{"formula": "YCo₄B₄", "sg": "P4₂/nmc", "xc": "ML-r2SCAN meta-GGA", "remark": "without LO-TO splitting", "ω_max(Γ) [cm^-1]": 793}
{"formula": "Lu₄O₅", "sg": "P6₃/mmc", "xc": "ML-r2SCAN+U", "remark": "without LO-TO splitting", "ω_max(Γ) [cm^-1]": 598}
{"formula": "GaOF", "sg": "P4₁2₁2", "xc": "ML-r2SCAN meta-GGA", "remark": "without LO-TO splitting", "ω_max(Γ) [cm^-1]": 786}
{"formula": "Sn₃As₄", "sg": "P6₃/m", "xc": "ML-r2SCAN meta-GGA", "remark": "without LO-TO splitting", "ω_max(Γ) [cm^-1]": 226}
{"formula": "Ti₃Zn₃C", "sg": "Fd-3m", "xc": "ML-r2SCAN meta-GGA", "remark": "without LO-TO splitting", "ω_max(Γ) [cm^-1]": 601}
{"formula": "Ca₂MgTiO₅", "sg": "Ima2", "xc": "ML-r2SCAN+U", "remark": "without LO-TO splitting", "ω_max(Γ) [cm^-1]": 783}
{"formula": "Ca₂HfCO₆", "sg": "P2₁/c", "xc": "ML-r2SCAN+U", "remark": "without LO-TO splitting", "ω_max(Γ) [cm^-1]": 1182}
{"formula": "Y₂CuAg₂SnO₇", "sg": "Pna2₁", "xc": "ML-r2SCAN meta-GGA", "remark": "without LO-TO splitting", "ω_max(Γ) [cm^-1]": 649}
{"formula": "Cu₂Sc₂O₅", "sg": "Pna2₁", "xc": "ML-r2SCAN+U", "remark": "without LO-TO splitting", "ω_max(Γ) [cm^-1]": 672}
{"formula": "Li₂Mn₃Tl₄Cl₁₂F₆", "sg": "C2/m", "xc": "ML-r2SCAN+U", "remark": "without LO-TO splitting", "ω_max(Γ) [cm^-1]": 501}
{"formula": "Lu₆Mg₄TeS₁₂", "sg": "P1", "xc": "ML-r2SCAN meta-GGA", "remark": "without LO-TO splitting", "ω_max(Γ) [cm^-1]": 344}
{"formula": "InAlTe₃", "sg": "P31c", "xc": "ML-r2SCAN meta-GGA", "remark": "without LO-TO splitting", "ω_max(Γ) [cm^-1]": 349}
{"formula": "La2MgSnO6", "sg": "P21/c", "xc": "ML-r2SCAN+U", "remark": "without LO-TO splitting", "ω_max(Γ) [cm^-1]": 658}
{"formula": "NTaF₇", "sg": "P2₁/m", "xc": "ML-r2SCAN meta-GGA", "remark": "without LO-TO splitting", "ω_max(Γ) [cm^-1]": 1750}
{"formula": "CaTa₂O₃(PO₄)₂", "sg": "C2/c", "xc": "ML-r2SCAN meta-GGA", "remark": "without LO-TO splitting", "ω_max(Γ) [cm^-1]": 1176}
{"formula": "barium metaniobate", "sg": "P2₁/c", "xc": "ML-r2SCANh", "remark": "without LO-TO splitting", "ω_max(Γ) [cm^-1]": 896}
{"formula": "CuScS₂", "sg": "Pnma", "xc": "ML-r2SCAN meta-GGA", "remark": "without LO-TO splitting", "ω_max(Γ) [cm^-1]": 389}
{"formula": "Li2Ba2US5", "sg": "C2/m", "xc": "ML-r2SCAN meta-GGA", "remark": "without LO-TO splitting", "ω_max(Γ) [cm^-1]": 420}
{"formula": "Na2Mg2Br3Cl3", "sg": "C2/c", "xc": "ML-r2SCAN meta-GGA", "remark": "without LO-TO splitting", "ω_max(Γ) [cm^-1]": 313}
{"formula": "Y₂Zr₄O₁₁", "sg": "Pm", "xc": "ML-r2SCANh", "remark": "without LO-TO splitting", "ω_max(Γ) [cm^-1]": 752}
{"formula": "Hf₂Te", "sg": "P6₃/mmc", "xc": "ML-r2SCAN meta-GGA", "remark": "without LO-TO splitting", "ω_max(Γ) [cm^-1]": 176}
{"formula": "thionyl fluoride", "sg": "Pca2₁", "xc": "ML-r2SCAN+rVV10", "remark": "without LO-TO splitting", "ω_max(Γ) [cm^-1]": 1182}
{"formula": "KRbPrNdTe₄", "sg": "P-1", "xc": "ML-r2SCAN+rVV10", "remark": "without LO-TO splitting", "ω_max(Γ) [cm^-1]": 150}
{"formula": "CdCo3F8", "sg": "C222", "xc": "ML-r2SCAN+U", "remark": "without LO-TO splitting", "ω_max(Γ) [cm^-1]": 485}